Q: What does ML-DFT (r2SCAN) give for V15Ti2HfBa3O36 [P3m1]?
A: The dip position in the reflection spectrum is 587 nm.